Machine-learning estimates, not calculations

ML-estimated HSE06 run on wurtzite AlN, interstitial Be next to interstitial Cl finished: binding energy (positive if they attract) (Be_i(+2) + Cl_i(+1) → Be_i–Cl_i(+3)) = -0.7 eV
surrogate HSE06 run on wurtzite GaN, nearest-neighbour pair of the C_Ga substitutional defect and the Zr-on-Ga substitution finished: pair binding energy at total charge +1 = 0.57 eV
surrogate HSE06 run on monoclinic HfO2, fluorine atom at an interstitial site next to interstitial sodium finished: binding energy (attraction positive) for F_i(0) + Na_i(+1) → F_i–Na_i(+1) = 0.45 eV
ML-estimated HSE06 run on 4H-SiC (P63mc), Co_Si-Se_Si pair finished: fixed-charge binding energy (q = -2) = 0.38 eV
ML-predicted HSE06 run on wurtzite ZnO, F substituting for O next to Y at a Zn site finished: fixed-charge binding energy (q = +2) = -0.54 eV
estimated HSE06 run on monoclinic ZrO2, Cd atom occupying a Zr site beside an Al atom occupying a Zr site finished: defect-pair binding energy for Al_Zr(-1) + Cd_Zr(0) → Al_Zr–Cd_Zr(-1) = 1.16 eV
ML-predicted HSE06 run on zinc-blende InP, 1NN complex of the In vacancy with the F-on-P substitution finished: binding energy (Fermi level at the valence band's top) = 1.54 eV
ML-predicted HSE06 run on diamond (C), single Sc atom replacing C immediately neighbouring the K-on-C substitution finished: binding energy (positive if they attract) (Fermi level at the conduction band's bottom) = 0.67 eV
surrogate HSE06 run on alpha-quartz SiO2 (P3221, No. 154), vanadium at an interstitial site next to a potassium-on-silicon substitution finished: pair binding energy for n-type limit, EF = Ec (> 0 is attractive) = 0.54 eV
surrogate HSE06 run on hexagonal La2O3, first-neighbour pair formed by one H atom in an interstitial position and Zr occupying one La site finished: binding energy in the neutral charge state = 3.49 eV
ML-estimated HSE06 run on zinc-blende GaP (F-43m), nearest-neighbour pair of the Cu interstitial and an interstitial C atom finished: binding energy (Fermi level at the valence band's top) = 0.12 eV
estimated HSE06 run on bulk hexagonal BN, Ti occupying one B site directly beside a single Ga atom replacing B finished: binding energy evaluated at the conduction band's bottom = 0.22 eV
estimated HSE06 run on fluorite CaF2, vacant F site in the first coordination shell of a single W atom replacing Ca finished: energy gain upon W_Ca(+2) + v_F(+1) → W_Ca–v_F(+3) = -0.84 eV
ML-estimated HSE06 run on zinc-blende SiGe, one Ta atom in place of a host Si atom directly beside one Bi atom in place of a host Ge atom, an ordered alloy finished: binding energy (positive if they attract) (Fermi level at the conduction band's bottom) = 0.76 eV
ML-predicted HSE06 run on zinc-blende CdTe, O_i-Te_i complex finished: binding energy (positive if they attract) (Fermi level at mid-gap) = 0.29 eV
estimated HSE06 run on diamond cubic Si (Fd-3m), S_Si-F_i pair finished: binding energy of the +1 complex = 1.86 eV